Please note that all values here are machine-learned estimates of the indicated method's results, not actual calculations or measurements. Some random noise has been added.

If you need the work of separation after relaxation for the rhodium(111)/iridium oxide (101) (rutile structure) boundary decorated with carbon at a dose of 1.3e15 cm^-2 (remark: not checked against measurements), ML-predicted r2SCAN gives 2.4 J/m².
For the film-substrate work of separation (including relaxation, with the impurity remaining on the surface where it is more stable) of copper(111) on alumina(11-20) (corundum structure) with 1/4 ML of manganese between them (remark: not checked against measurements), ML-predicted r2SCAN yields 0.9 J/m².
For a system consisting of an interface holding 9.2 chlorine atoms per square nanometre between tantalum(110) and hafnium oxide (-111) (baddeleyite structure) (remark: this method failed a lab check: a work of adhesion's change between two substrates), the ML-predicted r2SCAN+rVV10 interfacial work of separation (both surfaces relaxed, impurity retained by the one that binds it more strongly) is 0.7 J/m².
In the ML-predicted r2SCAN+rVV10 description of silver(001) in contact with tellurium dioxide (101) (paratellurite structure) across an interface containing sulfur at 0.60 monolayer coverage (remark: this method failed a lab check: a work of adhesion's change between two substrates), the relaxed work of separation (cost per unit area of detaching the film, with the impurity on the more favourable face) is about 0.3 J/m².
[ML-predicted r2SCAN+rVV10] The work of separation for the silver(001)-on-hafnium oxide (210) (polar orthorhombic hafnia structure) interface carrying silicon at 7.9 atoms per nm² (remark: this method failed a lab check: a work of adhesion's change between two substrates) is 1.0 J/m².
In ML-predicted r2SCAN, the interfacial work of separation (both surfaces relaxed, impurity retained by the one that binds it more strongly) associated with gold(001) in contact with sodium chloride (110) (rock salt structure) across an interface containing chlorine at 8.4 atoms per nm² (remark: not checked against measurements) is about 0.1 J/m².
The ML-predicted r2SCAN+rVV10 relaxed work of adhesion for osmium(0001) bonded to niobium pentoxide (110) (B-type pentoxide structure) with 2/3 ML of silicon in between (remark: this method failed a lab check: a work of adhesion's change between two substrates) is about 1.3 J/m².
In the ML-predicted r2SCAN description of molybdenum(110) on zirconium nitride (110) (rock salt structure) with boron at 0.42 monolayer coverage between them (remark: not checked against measurements), the impurity-modified work of separation is about 3.8 J/m².
If ML-predicted r2SCAN+rVV10 is used for an interface holding a sheet density of 1.4e15 boron atoms per cm² between rhodium(111) and lithium fluoride (110) (rock salt structure) (remark: this method failed a lab check: a work of adhesion's change between two substrates), the resulting work of adhesion (energy per area to part the interface into relaxed surfaces, leaving the impurity where the energy is lower) is 0.58 J/m².
We consider copper(001)/divanadium carbide (111) (ζ-Fe2N structure) with 0.71 ML of chlorine between film and substrate (remark: this method has passed no lab check, and failed one on pairs that react), for which the ML-predicted r2SCAN+rVV10 relaxed work of separation (impurity left on the energetically preferred surface) is 0.7 J/m².
For the molybdenum(110)/potassium chloride (001) (rock salt structure) interface after the addition of a sheet density of 1.0e15 oxygen atoms per cm² (remark: not checked against measurements), the ML-predicted r2SCAN work of separation after relaxation is 0.1 J/m².
For zinc(0001) in contact with niobium monoboride (111) (CrB structure) across an interface containing aluminum at an areal density of 13.4 nm^-2 (remark: this method has passed no lab check, and failed one on pairs that react), ML-predicted r2SCAN+rVV10 gives the relaxed work of adhesion as about 1.4 J/m².
